compound	method	remark	conduction offset (film less substrate) [eV]
I-42d CuAlS2(110) on P4/nmm Ba2OTe(001)	ML-r²SCAN+rVV10 with HSE06 band edges	-	0.14
P63/mmc CaIn2P2(0001) on P63mc Al4SiC4(10-10)	ML-r²SCAN+rVV10 with HSE06 band edges	-	0.25
P42/ncm AuI(001) on F-43m ZnS(110)	ML-r²SCAN+rVV10 with HSE06 band edges	-	0.29
monoclinic SrBi₂O₄(100)/monoclinic Lu₂WO₆(100) heterointerface	ML-r²SCAN+rVV10 with HSE06 band edges	-	0.13
cubic ceria(110)/cubic zinc gallate (100) heterointerface	ML-r²SCAN+rVV10 with HSE06 band edges	-	-0.37
R-3m KTbS2(0001) on I-42d CuPN2(100)	ML-r²SCAN+rVV10 with HSE06 band edges	4f levels left out	0.70
tetragonal Zr₃GeO₈(101)/orthorhombic copper antimony disulfide (001) heterointerface	ML-r²SCAN+rVV10 with HSE06 band edges	-	1.72
Pnma CaZrO3(100) on P21/c LaTaO4(011)	ML-r²SCAN+rVV10 with HSE06 band edges	-	0.45
P63/mmc InGaO3(0001) on Pnma TmPrO3(110)	ML-r²SCAN+rVV10 with HSE06 band edges	4f levels left out	-4.02
orthorhombic potassium trisulfide (110)/cubic strontium titanate (100) heterointerface	ML-r²SCAN+rVV10 with HSE06 band edges	-	0.86
I41/a CaZnF4(001) on C2/c ZnSiO3(110)	ML-r²SCAN+rVV10 with HSE06 band edges	-	0.54
Cmce Bi2TeO6(010) on Pnma GeS(001)	ML-r²SCAN+rVV10 with HSE06 band edges	-	-0.86
trigonal magnesium chloride (0001)/cubic beryllium sulfide (100) heterointerface	ML-r²SCAN+rVV10 with HSE06 band edges	-	-0.25
P-3m1 CaMg2N2(0001) on Fm-3m MgSe(100)	ML-r²SCAN+rVV10 with HSE06 band edges	-	1.40
chalcopyrite CaGeN₂(100)/orthorhombic cesium lead bromide (010) heterointerface	ML-r²SCAN+rVV10 with HSE06 band edges	-	1.54
tetragonal tin dioxide (101)/orthorhombic aluminum tetraoxycarbide (010) heterointerface	ML-r²SCAN+rVV10 with HSE06 band edges	-	-2.87